crystal, space group, case, functional, remark, result
"HfS3(001) on top of AlSb(100), coincidence cell 2", -, -, ML-r2SCAN+rVV10, this method failed a lab check, work of separation 0.41 J/m²
In0.125Ga0.875As0.1875Sb0.8125/AlAs0.0625Sb0.9375 on InAs0.6875Sb0.3125(001), -, -, ML-HSE06 + SOC, this method failed a lab check, hole barrier from the first layer into the second 0.47 eV
a-Ga7Ge34Se42Te17, -, -, ML-r2SCAN+D3, a learned potential made the glass, estimated gap without tail states 1.34 eV
Zn2InAsP, P-3m1, -, ML-PBEsol + SOC, -, phonon-limited resistivity at 300 K 49 μΩ cm
ScAlN2, Pmc21, "N migration by the interstitial mechanism, path: the easiest", ML-HSE06 on a learned potential's paths, -, migration barrier 1.37 eV
bilayer VPS3, -, -, ML-r2SCAN+rVV10, this method failed a lab check, work of separation 0.264 J/m²
SrMg2N2(0001) on top of ZnAl2Se4(100), -, -, ML-r2SCAN+rVV10, this method failed a lab check, work of separation 0.36 J/m²
C16H19BrN2O2, P21, -, ML-HSE06 hybrid DFT, -, estimated band gap 4.47 eV